Estimates from a network trained on simulations for materials that may not exist

Calculations on ZnSiP2 (I-42d) with ML-r²SCAN yield a mean linear thermal expansion at 300 K of 5.3 ppm/K.
With ML-r2SCAN, quasi-harmonic to first order, we obtain for Hf3SnO8 (Fmm2) a mean linear thermal expansion at 300 K by r2SCAN of 4.6 10⁻⁶/K.
With ML-r²SCAN, we obtain for MgLuN2 (P4/mmm) a mean linear thermal expansion at 300 K of 10.8 ppm/K.
Calculations on Sr3Sc2O6 (I4/mmm) with ML-r²SCAN yield a mean linear thermal expansion at 300 K of 11.8 ppm/K.
Calculations on Ta3GaBa (Pm-3m) with ML-r2SCAN, quasi-harmonic to first order yield a mean linear thermal expansion at 300 K by r2SCAN of 9.1 10⁻⁶/K.
Calculations on SrSn2 (I4_1/amd) with ML-r2SCAN, quasi-harmonic to first order yield a mean linear thermal expansion at 300 K by r2SCAN of 20.0 10⁻⁶/K.
Calculations on TbB3O6 (Ibam) with ML-r2SCAN, quasi-harmonic to first order yield a mean linear thermal expansion at 300 K by r2SCAN of 4.1 10⁻⁶/K.
Calculations on Ca6InN5 (P6_3/mcm) with ML-r²SCAN yield a mean linear thermal expansion at 300 K of 11.1 ppm/K.
Calculations on LaYScAlO6 (Pc) with ML-r2SCAN, quasi-harmonic to first order yield a mean linear thermal expansion at 300 K by r2SCAN of 8.0 10⁻⁶/K.
With ML-r2SCAN+rVV10, quasi-harmonic to first order, we obtain for Gd2O(TaO3)(TaO4) (C2/c) a mean linear thermal expansion at 300 K by r2SCAN of 8.5 10⁻⁶/K.
With ML-r2SCAN, quasi-harmonic to first order, we obtain for Zr4GeSb7 (Pm) a mean linear thermal expansion at 300 K by r2SCAN of 10.7 10⁻⁶/K.
With ML-r2SCAN, quasi-harmonic to first order, we obtain for Hf3Fe2 (P4/mmm) a mean linear thermal expansion at 300 K by r2SCAN of 7.5 10⁻⁶/K.
Calculations on TaV3Cd6O16 (Cmce) with ML-r²SCAN yield a mean linear thermal expansion at 300 K of 7.1 ppm/K.
Calculations on La6MoO12 (Cm) with ML-r²SCAN yield a mean linear thermal expansion at 300 K of 9.4 ppm/K.
Calculations on LaTiO3 (P2_1/c) with ML-r2SCAN+U yield a mean linear thermal expansion at 300 K of 8.8 ppm/K.
With ML-r²SCAN, we obtain for MgScFe3Te3O8 (P-1) a mean linear thermal expansion at 300 K of 9.9 ppm/K.